Output of a DFT surrogate for known or invented materials (not first-principles results).

* CdInAlSe$_{4}$ [#12]: ML-r2SCANh formation energy -0.84 eV per atom
* amorphous niobium hafnium oxide (Nb$_{0.82}$Hf$_{0.18}$O$_{2.41}$): ML-r2SCAN with HSE06's shift (remark: a learned potential made the glass; this method failed a lab check) estimated Tauc gap 4.21 eV
* PtAl2 on InAs(110): ML-r²SCAN interface energy 0.84 J/m²
* Ni20Zn3B6 [Fm-3m], (110) surface: ML-RPBE adsorption energy of N by RPBE -0.50 eV
* Sn$_{7}$Te$_{8}$ (001) surface [#123]: ML-r2SCAN+rVV10 work function 4.88 eV
* SnBi$_{6}$Te$_{10}$ [#166]: ML-r2SCAN+rVV10 (remark: without LO-TO splitting) highest zone-center phonon 144 cm⁻¹
* CdSi7As2 [I-4m2]: ML-r²SCAN estimated band gap 0.04 eV
* InBiO3 [Pnma], Cl on O's site, in the growth that favours it most: ML-r2SCAN with HSE06 band edges (remark: further charges may be stable) formation energy with Fermi level in mid gap 2.48 eV